crystal & space group & method & G-modulus [GPa] \\
\hline
Mn₆GaAl₅ & #64 & ML-r²SCAN & 75 \\
CrRh₂O & #123 & ML-r²SCAN & 100 \\